# Output of a DFT surrogate for real and hypothetical materials

ML-GGA-PBEsol run on La5OC4 (I4/m) finished: B0 = 89 GPa
ML-r²SCAN run on W₆InSb₂ (P-62m, hexagonal) finished: B0 = 133 GPa
ML-r²SCAN run on MgMn₄SiIr₂C₂ (P4/mmm, tetragonal) finished: B0 = 165 GPa
ML-r²SCAN run on In₂₈Ga₃BO₄₈ (P-1, triclinic) finished: B0 = 166 GPa
ML-r²SCAN run on Ca₃Pd₂In₃ (Pnma, orthorhombic) finished: B0 = 54 GPa
ML-r²SCAN run on La2MgCu4Ge3 (Pmmm) finished: B0 = 91 GPa
ML-DFT-LDA run on Se₂Ag₆Ga (P4₂/mnm, tetragonal) finished: B0 = 92 GPa
ML-r²SCAN run on LiZr₂V₂C₃O₂ (R-3m, rhombohedral) finished: B0 = 175 GPa
ML-r²SCAN run on Co2NiPt (Ama2) finished: B0 = 223 GPa
ML-r²SCAN+rVV10 run on C₁₂H₈CdBr₂N₄O (P2₁, monoclinic) finished: B0 = 15.1 GPa
ML-r²SCAN run on Ca₃Si₄P₆ (P2₁/m, monoclinic) finished: B0 = 64 GPa
ML-r²SCAN run on Li₂Se (lithium selenide) (P-31m, trigonal) finished: B0 = 33.9 GPa
ML-r²SCAN run on ZrV₂Cu₂Pd₄ (C2, monoclinic) finished: B0 = 161 GPa
ML-r²SCAN run on Sr₃Ca₂Cu₄O₄F₁₀ (I4/mmm, tetragonal) finished: B0 = 103 GPa
ML-GGA-PBEsol run on NaBa2C6S2 (P-3m1) finished: B0 = 74 GPa
ML-r²SCAN run on Na₂SnS₃ (Cmc2₁, orthorhombic) finished: B0 = 25.6 GPa